These notes report only estimates from a machine-learned model of what the named methods would give, not calculations or measurements. Some random noise has been added.

Here the neutral-state binding energy for Ag at an interstitial site in the first coordination shell of an extra Ag atom between lattice sites in Ge is given by ML-predicted HSE06 as 0.91 eV.
What does ML-predicted r2SCAN give for the relaxed work of separation of TiSi-ended Ti5Si3(10-11) (Mn5Si3 structure) coated with In(101), with a sheet density of 9.0e14 Cl atoms per cm² at the boundary (remark: not checked against measurements)? about 0.02 J/m2.
For interstitial O at the boundary between Si(111) and a film of Zn (remark: an idealized interface), the ML-predicted r2SCAN segregation energy (energy change on moving the dopant from inside the semiconductor to its most stable interface site) is -0.2 eV.
Result for the Nb interstitial at the Ge(111) face beneath a layer of GdSi2 (remark: an idealized interface), ML-predicted r2SCAN level, interfacial dopant segregation energy: -2.4 eV.
With ML-predicted HSE06, the pair binding energy (neutral charge states, negative if unbound) for Mo at an interstitial site paired with the Pd_i defect at nearest-neighbour distance in Ge is 0.6 eV.
The ML-predicted r2SCAN+rVV10 functional places the interfacial work of separation for the Rh(111)-on-O-ended PtCoO2(0001) (delafossite structure) interface carrying 14.6 S atoms per square nanometre (remark: this method has passed no lab check, and failed one on pairs that react) at 0.8 J/m².
ML-predicted HSE06 interstitial binding energy (relative to the existing neutral cluster and a distant neutral interstitial, positive if bound) for one Pd atom in an interstitial position added to a complex of one vacancy and two C on adjoining lattice sites in Ge: about 3.51 eV.
Entry for Au(001) on O-ended delafossite-type PtCoO2(0001) with C at an areal density of 4.9 nm^-2 trapped beneath the film (remark: not checked against measurements): ML-predicted r2SCAN relaxed interfacial work of separation = about 1.0 J/m2.
For reference, the ML-predicted r2SCAN+rVV10 interfacial work of separation (both surfaces relaxed, impurity retained by the one that binds it more strongly) for Cu(001) deposited over Al at 0.31 monolayer coverage on SiO2(101) (α-cristobalite structure) (remark: this method failed a lab check: a work of adhesion's change between two substrates) is 0.3 J/m2.
